{"compound": "BaTe3 (001) (P-421m)/ZnGa2O4 (100) (Fd-3m) heterojunction", "method": "ML-r2SCAN+rVV10 with HSE06 band edges", "valence band offset of BaTe3 with respect to ZnGa2O4 [eV]": 3.2}
{"compound": "BN (100) (F-43m)/LaOS (201) (Cmce) heterojunction", "method": "ML-r2SCAN+rVV10 with HSE06 band edges", "valence band offset of BN with respect to LaOS [eV]": -1.3}
{"compound": "PbSb2O6 (11-20) (P-31m)/Cu2SiS3 (010) (Cc) heterojunction", "method": "ML-r2SCAN+rVV10 with HSE06 band edges", "valence band offset of PbSb2O6 with respect to Cu2SiS3 [eV]": -1.9}
{"compound": "Fm-3m RbBr(110) on Fddd Ag2SeO4(011)", "method": "ML-r2SCAN+rVV10 with HSE06 band edges", "valence band offset of RbBr with respect to Ag2SeO4 [eV]": -0.7}
{"compound": "Fd-3m Ge(100) on F-43m BeS(100), fit 2", "method": "ML-r2SCAN+rVV10 with HSE06 band edges", "valence band offset of Ge with respect to BeS [eV]": 2.5}
{"compound": "BN (100) (F-43m)/FeP2 (101) (Pnnm) heterojunction", "method": "ML-r2SCAN+rVV10 with HSE06 band edges", "valence band offset of BN with respect to FeP2 [eV]": -1.5}
{"compound": "Rb2PtC2 (10-10) (P-3m1)/MgRh2O4 (111) (Fd-3m) heterojunction", "method": "ML-r2SCAN+rVV10 with HSE06 band edges", "valence band offset of Rb2PtC2 with respect to MgRh2O4 [eV]": 0.8}
{"compound": "ZnTiO3 (10-14) (R-3)/CuInS2 (110) (I-42d) heterojunction", "method": "ML-r2SCAN+rVV10 with HSE06 band edges", "valence band offset of ZnTiO3 with respect to CuInS2 [eV]": -2.6}
{"compound": "GaN (10-10) (P63mc)/MoS2 (0001) (R3m) heterojunction", "method": "ML-r2SCAN+rVV10 with HSE06 band edges", "valence band offset of GaN with respect to MoS2 [eV]": -0.7}
{"compound": "Ba2ZnAs2 (110) (Ibam)/HfZrO4 (001) (P21) [ferroelectric hafnia (100)] heterojunction", "method": "ML-r2SCAN+rVV10 with HSE06 band edges", "valence band offset of Ba2ZnAs2 with respect to HfZrO4 [eV]": 4.7}
{"compound": "P212121 Ag2SiO3(010) on P213 OsSi(100)", "method": "ML-r2SCAN+rVV10 with HSE06 band edges", "valence band offset of Ag2SiO3 with respect to OsSi [eV]": -1.3}
{"compound": "P-3m1 Mg3Nb6O11(11-20) on F-43m GaN(110)", "method": "ML-r2SCAN+rVV10 with HSE06 band edges", "valence band offset of Mg3Nb6O11 with respect to GaN [eV]": 1.9}
{"compound": "TiPtSn (110) (F-43m)/BeO2H2 (001) (P212121) heterojunction", "method": "ML-r2SCAN+rVV10 with HSE06 band edges", "valence band offset of TiPtSn with respect to BeO2H2 [eV]": 4.8}
{"compound": "Nb2O5 (100) (C2/c)/SrMg2Bi2 (10-11) (P-3m1) heterojunction", "method": "ML-r2SCAN+rVV10 with HSE06 band edges", "valence band offset of Nb2O5 with respect to SrMg2Bi2 [eV]": -4.5}
{"compound": "K2PtS2 (011) (Immm)/TmOI (001) (P4/nmm) heterojunction", "method": "ML-r2SCAN+rVV10 with HSE06 band edges", "remark": "4f levels left out", "valence band offset of K2PtS2 with respect to TmOI [eV]": 2.8}
{"compound": "Bi2Se3O10 (100) (C2/c)/BaMoO4 (001) (I41/a) heterojunction", "method": "ML-r2SCAN+rVV10 with HSE06 band edges", "valence band offset of Bi2Se3O10 with respect to BaMoO4 [eV]": -0.2}